* a-ZrO$_{2}$–HfO$_{2}$ (54 mol% ZrO$_{2}$, 46 mol% HfO$_{2}$): ML-r2SCAN+rVV10 (remark: a learned potential made the glass) density 7.35 g/cm³
* amorphous Si88Zr8Al4 oxide: ML-r2SCAN+rVV10 (remark: a learned potential made the glass) density 2.42 g/cm³
* W$_{47}$Ni$_{43}$P$_{10}$ amorphous alloy (at.%): ML-r2SCAN (remark: a learned potential made the glass) density 14.54 g/cm³
* amorphous Fe79P14Si5B2: ML-r2SCAN (remark: a learned potential made the glass) density 7.09 g/cm³
* amorphous Sb63B37 oxynitride with 62% N: ML-r2SCAN+rVV10 (remark: a learned potential made the glass) density 4.86 g/cm³
* a-Al$_{3}$Te$_{35}$S$_{62}$ (at.%): ML-r2SCAN+rVV10 (remark: a learned potential made the glass) density 3.68 g/cm³
* a-(HfO$_{2}$)$_{0.705}$(Al$_{2}$O$_{3}$)$_{0.136}$(WO$_{3}$)$_{0.159}$: ML-r2SCAN+rVV10 (remark: a learned potential made the glass) density 7.67 g/cm³
* amorphous Si65Mg35 oxynitride with 6% N: ML-r2SCAN+rVV10 (remark: a learned potential made the glass) density 2.64 g/cm³
* a-(SiO$_{2}$)$_{0.596}$(MgO)$_{0.281}$(La$_{2}$O$_{3}$)$_{0.124}$: ML-r2SCAN+rVV10 (remark: a learned potential made the glass) density 3.67 g/cm³
* a-Ge$_{12}$Sb$_{44}$Se$_{44}$ (at.%): ML-r2SCAN+rVV10 (remark: a learned potential made the glass) density 5.33 g/cm³
* a-Sn$_{3}$Ge$_{11}$As$_{66}$Se$_{20}$ (at.%): ML-r2SCAN+rVV10 (remark: a learned potential made the glass) density 4.79 g/cm³
* Fe$_{71}$Cr$_{9}$P$_{20}$ amorphous alloy (at.%): ML-r2SCAN (remark: a learned potential made the glass) density 7.01 g/cm³